Machine-learning estimates, not calculations

ML-r2SCAN+rVV10 gives cubic VRh3(100) deposited on cubic CuI(100) (remark: this method failed a lab check: work of separation) a work of separation per unit area of 2 J/m².